Estimates for ideal, clean interfaces

According to ML-estimated r2SCAN+rVV10, the I4/m Nb5Te4(110)/Pnma Co2Si(100) interface has a work of separation of 2.68 J/m². According to ML-estimated r2SCAN+rVV10, the Fm-3m Cu(111)/Pm-3m YbHg(100) interface has a work of separation of 2.63 J/m². At the ML-estimated r2SCAN+rVV10 level, Pnma NiSi(001) on P4/mmm CoPt(100) shows a work of separation of 4.4 J/m². According to ML-estimated r2SCAN+rVV10, the Pm-3m BaSnO3(100)/Ima2 Ba2In2O5(100) interface has a work of separation of 2.37 J/m². At the ML-estimated r2SCAN+rVV10 level, the Pm-3m ZrIr3(111)/P-3m1 SrZn2As2(0001) interface (remark: this method failed a lab check: work of separation) shows a work of separation of 2.34 J/m². According to ML-estimated r2SCAN+rVV10, the Pm-3m YPt3(100)/P63/mmc YSF(10-10) interface (remark: this method failed a lab check: work of separation) has a work of separation of 1.54 J/m². According to ML-estimated r2SCAN+rVV10, Ta-terminated tungsten carbide-structured TaN(10−11) covered by Ir(001) (remark: this method has passed no lab check, and failed one on pairs that react) has a work of separation of 5.92 J/m². At the ML-estimated r2SCAN+rVV10 level, the F-43m HfPdSn(100)/R-3m KLaO2(0001) interface shows a work of separation of 0.52 J/m². According to ML-estimated r2SCAN+rVV10, the Im-3m Na(111)/Pm-3m Ti3InN(110) interface has a work of separation of 1.22 J/m². At the ML-estimated r2SCAN+rVV10 level, the P4/nmm LaCuOS(102)/Pm-3m KZnF3(100) interface shows a work of separation of 1.11 J/m². According to ML-estimated r2SCAN+rVV10, the Fm-3m Cu(100)/P6/mmm HfB2(10-11) interface has a work of separation of 3.37 J/m². At the ML-estimated r2SCAN+rVV10 level, the Imm2 Cu2GeTe3(010)/R-3 Ba2BiSbO6(11-20) interface (remark: this method failed a lab check: work of separation) shows a work of separation of 0.54 J/m². According to ML-estimated r2SCAN+rVV10, the Pm-3m FeNi3(111)/I4/m Ba2CaWO6(110) interface (remark: this method failed a lab check: work of separation) has a work of separation of 1.34 J/m². According to ML-estimated r2SCAN+rVV10, Os(0001) on CaSnO3(001) (orthorhombic perovskite structure) (remark: this method failed a lab check: a work of adhesion's change between two substrates) has a work of separation of 2.07 J/m². According to ML-estimated r2SCAN+rVV10, the P4132 Nb3Al2C(100)/Fm-3m YSb(100) interface has a work of separation of 2.02 J/m². At the ML-estimated r2SCAN+rVV10 level, P-6m2 WN(0001) on Pm-3m BaNbO3(100) shows a work of separation of 3.27 J/m². According to ML-estimated r2SCAN+rVV10, the C2/c Cu6Sn5(100)/C2/m TaSb2(10-1) interface has a work of separation of 1.35 J/m². At the ML-estimated r2SCAN+rVV10 level, BaWO4(001) covered by Re(0001) (remark: this method failed a lab check: a work of adhesion's change between two substrates) shows a work of separation of 0.77 J/m². According to ML-estimated r2SCAN+rVV10, the Fm-3m Pd(110)/P63/mmc Os(10-11) interface has a work of separation of 4.73 J/m². At the ML-estimated r2SCAN+rVV10 level, Fm-3m Pt(111) on Pm-3m BaMoO3(111) shows a work of separation of 4.04 J/m². According to ML-estimated r2SCAN+rVV10, the Fm-3m TbAs(100)/Fm-3m YB12(100) interface has a work of separation of 1.59 J/m². According to ML-estimated r2SCAN+rVV10, the P63/mmc Re(0001)/C2/c CaGa4O7(100) interface (remark: this method failed a lab check: work of separation) has a work of separation of 2.18 J/m². At the ML-estimated r2SCAN+rVV10 level, the Fddd RuGa2(001)/F-43m GaAs(100) interface shows a work of separation of 1.8 J/m². According to ML-estimated r2SCAN+rVV10, the P6/mmm ThNi2(0001)/P42/mnm RuO2(100) interface has a work of separation of 4.74 J/m². At the ML-estimated r2SCAN+rVV10 level, Ru(0001) on W2C(101) (ζ-Fe2N structure) (remark: this method has passed no lab check, and failed one on pairs that react) shows a work of separation of 4.87 J/m². At the ML-estimated r2SCAN+rVV10 level, the P63/mmc Hf(0001)/Fm-3m SrCl2(111) interface (remark: this method failed a lab check: work of separation) shows a work of separation of 0.71 J/m². According to ML-estimated r2SCAN+rVV10, the I4/m Hf5Te4(110)/Pna21 CdP2(100) interface (remark: this method failed a lab check: work of separation) has a work of separation of 0.78 J/m². According to ML-estimated r2SCAN+rVV10, the Pnma Pt2Ge3(100)/P63/mmc PtSn(10-11) interface has a work of separation of 2.68 J/m². At the ML-estimated r2SCAN+rVV10 level, the P-3m1 TiTe2(0001)/C2/m Ni3Sn4(001) interface shows a work of separation of 0.79 J/m². At the ML-estimated r2SCAN+rVV10 level, TiSi-terminated Ti5Si3(10−11) covered by Ce(001) (remark: this method has passed no lab check, and failed one on pairs that react) shows a work of separation of 2.91 J/m². According to ML-estimated r2SCAN+rVV10, the P21/c Ba3As14(010)/P63/mmc MnTe(10-10) interface has a work of separation of 0.59 J/m². According to ML-estimated r2SCAN+rVV10, Pnma HfSi(110) on Fd-3m LuIr2(100) has a work of separation of 3.97 J/m².